Surrogate-model predictions

Q: What does surrogate r²SCAN+rVV10 give for the platinum digermanide (101) [Pnnm]/vanadium nitride (100) [Fm-3m] interface?
A: The work of separation is 1.4 J/m².

Task: estimate the surrogate r²SCAN+rVV10 result for Pnma ZrPtGe(100) on Pm-3m SrTiO3(110) (remark: this method failed a lab check: work of separation).
Answer: work of separation 2.2 J/m²

Task: estimate the surrogate r²SCAN+rVV10 result for the TbHg(100) [Pm-3m]/Ir3Si4(100) [Pnma] interface.
Answer: work of separation 3.6 J/m²

Q: What does surrogate r²SCAN+rVV10 give for the palladium diarsenide (110) [Pa-3]/LaPb3(110) [Pm-3m] interface?
A: The work of separation is 1.7 J/m².

Q: What does surrogate r²SCAN+rVV10 give for the V6Si5(011) [Ibam]/dimolybdenum carbide (101) [Pbcn] interface?
A: The work of separation is 4.6 J/m².

Task: estimate the surrogate r²SCAN+rVV10 result for the indium(110) [I4/mmm]/trichromium silicide (100) [Pm-3n] interface.
Answer: work of separation 2.6 J/m²

Task: estimate the surrogate r²SCAN+rVV10 result for the titanium diboride (10-12) [P6/mmm]/argon(110) [Fm-3m] interface (remark: this method failed a lab check: work of separation).
Answer: work of separation 0.2 J/m²

Q: What does surrogate r²SCAN+rVV10 give for the yttrium tantalate (010) [P2/c]/VFeSb(110) [F-43m] interface?
A: The work of separation is 1 J/m².

Q: What does surrogate r²SCAN+rVV10 give for the calcium fluoride (111) [Fm-3m]/lithium selenide (111) [Fm-3m] interface?
A: The work of separation is 0.3 J/m².

Q: What does surrogate r²SCAN+rVV10 give for the tetrairon nitride (111) [Pm-3m]/NdHg(100) [Pm-3m] interface?
A: The work of separation is 3.2 J/m².

Task: estimate the surrogate r²SCAN+rVV10 result for the ZrW2(110) [Fd-3m]/dimolybdenum boride (101) [I4/mcm] interface.
Answer: work of separation 6.7 J/m²

Q: What does surrogate r²SCAN+rVV10 give for the rhenium(10-10) [P6_3/mmc]/hafnium(10-10) [P6_3/mmc] interface?
A: The work of separation is 5.1 J/m².

Q: What does surrogate r²SCAN+rVV10 give for the lanthanum(100) [Fm-3m]/Sr3SiO(010) [Pnma] interface (remark: this method failed a lab check: work of separation)?
A: The work of separation is 1.2 J/m².

Q: What does surrogate r²SCAN+rVV10 give for the tantalum diarsenide (20-1) [C2/m]/Co2FeAl(111) [Fm-3m] interface?
A: The work of separation is 3.1 J/m².

Q: What does surrogate r²SCAN+rVV10 give for the ditantalum silicide (112) [I4/mcm]/zirconium(0001) [P6_3/mmc] interface?
A: The work of separation is 4.3 J/m².

Task: estimate the surrogate r²SCAN+rVV10 result for the magnesium fluoride (110) [P4_2/mnm]/KInTe2(211) [I4/mcm] interface.
Answer: work of separation 0.5 J/m²